Surrogate-model predictions

Within ML-predicted HSE06, B on Hf's site next to La on Hf's site in monoclinic HfO2 [P21/c] (remark: shallow levels aren't counted) is found to have a 0/-1 level, VBM-referenced of 1.45 eV. Sn on Ga's site next to interstitial Li in β-Ga2O3 was studied in ML-HSE06 (remark: shallow levels aren't counted), where its transition level above valence band (+2/0) equals 4.13 eV. A Cl atom occupying an O site paired with a V_O vacancy in anatase TiO2 was studied in ML-predicted HSE06 (remark: shallow levels aren't counted), where its +6/+5 level below the conduction band minimum equals 3.12 eV. Potassium in place of one silicon atom next to tin in place of one silicon atom in alpha-quartz SiO2 [P3221] was studied in ML-HSE06 (remark: shallow levels aren't counted), where its ε(-1/-2) referenced to the valence band edge equals 3.58 eV. Mobile interstitial Ga carrying total charge +3 in ZrO2 (tetragonal) was studied in estimated HSE06, where its migration energy equals 1.98 eV. Within ML-HSE06, iron at a zinc site paired with potassium on the zinc site in InGaZnO4 [P2/m] (an ordered alloy) (remark: shallow levels aren't counted) is found to have a location of ε(0/-1) above the valence band edge of 2.61 eV. Substitutional Na on the Al site adjacent to substitutional Mg on the Al site in zinc-blende AlAs was studied in surrogate HSE06 (remark: shallow levels aren't counted), where its -1/-2 ionization level above the VBM equals 0.8 eV. Ga replacing a C atom next to a Te_Si substitution in 3C-SiC was studied in ML-predicted HSE06, where its neutral complex dissociation energy equals 2.6 eV. The Hf_Ga-Na_i pair in ZB GaAs was studied in ML-predicted HSE06, where its binding energy (positive if they attract) (between neutral defects) equals 0.01 eV. The F_O-Ti_Be complex in bromellite (BeO) was studied in ML-estimated HSE06, where its binding energy (positive if they attract) (F_O(-1) + Ti_Be(0) → F_O–Ti_Be(-1)) equals 2.31 eV. B on the Si sublattice directly beside Lu substituting for Si in β-Si3N4 [P63/m] was studied in surrogate HSE06, where its binding energy (positive if they attract) (B_Si(0) + Lu_Si(-1) → B_Si–Lu_Si(-1)) equals 0.9 eV. Ba on Al's site next to Mn on Al's site in wurtzite AlN [P63mc] was studied in surrogate HSE06 (remark: shallow levels aren't counted), where its (0/-1) level measured from the valence band maximum equals 2 eV. Within estimated HSE06, substitutional In on the Al sublattice paired with a F interstitial in α-Al2O3 [R-3c] is found to have a pair binding energy (In_Al(0) + F_i(0) → In_Al–F_i(0)) of 0.29 eV. Within surrogate HSE06, a complex of W replacing an In atom and Zn in place of one In atom in zinc-blende InP is found to have a binding energy of the pair in charge state 0 of 0.33 eV. Within surrogate HSE06, a complex of a Zn_Ge substitution and a Be_i interstitial in rutile GeO2 [P42/mnm] (remark: shallow levels aren't counted) is found to have a transition level above valence band (+1/0) of 0.44 eV. A Hf_Sn substitution paired with La replacing a Sn atom in rutile SnO2 was studied in ML-predicted HSE06 (remark: shallow levels aren't counted), where its +1/0 level relative to the VBM equals 0.44 eV.